Machine-learning estimates, not calculations

At the ML-predicted r2SCAN level, the +1 state of F(i) in Al2O3 (θ-phase) shows a migration energy of 1.31 eV.
According to ML-predicted HSE06, Li occupying one Al site paired with the O interstitial at nearest-neighbour distance in wurtzite AlN in P63mc has a binding energy when E_F lies at the conduction band's bottom of -1.38 eV.
At the ML-predicted HSE06 level, Al on In's site next to B on In's site in bixbyite In2O3 shows a neutral-state association energy of 0.02 eV.
According to estimated HSE06, a single N interstitial and Ca on the Ga sublattice on neighbouring sites in alpha-GaN (remark: shallow levels aren't counted) has a transition level below conduction band (+1/0) of 2.24 eV.